Surrogate-model predictions

V3B4(110) [Immm]/ThSe(100) [Fm-3m]; estimated r2SCAN+rVV10; separation work 2.5 J/m2
P6/mmm SrPd5(0001) on Pnma Cr3C(010); estimated r2SCAN+rVV10; separation work 5.2 J/m2
In2Ge2O7(110) [C2/m]/NiO(100) [Fm-3m]; estimated r2SCAN+rVV10; separation work 1 J/m2
Ba2NF(10-14) [R-3m]/Bi2OS2(001) [P4/nmm]; estimated r2SCAN+rVV10; separation work 0.7 J/m2
ErMg(110) [Pm-3m]/Ni3N(11-21) [P6_322]; estimated r2SCAN+rVV10; separation work 3.8 J/m2
Ca2V2O7(100) [P-1]/Ba2ZrS4(001) [I4/mmm]; estimated r2SCAN+rVV10; separation work 1.1 J/m2
FeCo(110) [Pm-3m]/KTaO3(110) [Pm-3m]; estimated r2SCAN+rVV10 (remark: this method failed a lab check: work of separation); separation work 1.4 J/m2
Ag(001) on WC-ended W2C(110) (ζ-Fe2N structure); estimated r2SCAN+rVV10 (remark: this method has passed no lab check, and failed one on pairs that react); ideal work of separation (W_sep) 2.4 J/m2
TbMg(100) [Pm-3m]/Cu2ZnSnSe4(100) [I-4]; estimated r2SCAN+rVV10 (remark: this method failed a lab check: work of separation); separation work 3.2 J/m2
Ca4As2O(001) [I4/mmm]/Ba2PbO4(110) [I4/mmm]; estimated r2SCAN+rVV10; separation work 1.2 J/m2
BiTaO4(100) [Pnna]/ZnRh2O4(111) [Fd-3m]; estimated r2SCAN+rVV10; separation work 1.7 J/m2
CaMg2N2(10-11) [P-3m1]/MgMoO4(110) [C2/m]; estimated r2SCAN+rVV10; separation work 0.9 J/m2
Cr3C(010) [Pnma]/Ta2Si(112) [I4/mcm]; estimated r2SCAN+rVV10; separation work 6.3 J/m2
P63/mmc Ti3AlC2(0001) on C2/c SrAl4O7(100); estimated r2SCAN+rVV10 (remark: this method failed a lab check: work of separation); separation work 2.1 J/m2
Ti3AlC2(0001) [P6_3/mmc]/BiI3(01-12) [R-3]; estimated r2SCAN+rVV10 (remark: this method failed a lab check: work of separation); separation work 2.5 J/m2
Pb3O4(100) [Pbam]/SiGe(110) [F-43m]; estimated r2SCAN+rVV10; separation work 2.4 J/m2